{"compound": "LaIn₀.₇₅Al₀.₂₅O₃–LaSc₀.₇₅Al₀.₂₅O₃ heterointerface on SrTiO₃(001)", "method": "an ML model of a dielectric-dependent hybrid + spin-orbit coupling", "remark": "this method failed a lab check", "conduction-band offset (LaAl₀.₂₅Sc₀.₇₅O₃ minus LaAl₀.₂₅In₀.₇₅O₃) [eV]": 0.68}
{"compound": "crystalline Pt₃Nb in contact with a-ZrO₂", "method": "ML-r2SCAN meta-GGA", "remark": "a learned potential made the glass", "work per unit area to separate the interface without relaxation [J/m^2]": 3.10}
{"compound": "trigonal PaHfMoO₆", "space_group": "#163", "method": "ML-r²SCAN+U", "predicted electronic band gap [eV]": 2.62}
{"compound": "amorphous Se₀.₃₈Te₀.₂₄Sb₀.₁₉As₀.₁₉", "method": "an ML model of a learned potential", "density [g cm⁻³]": 5.11}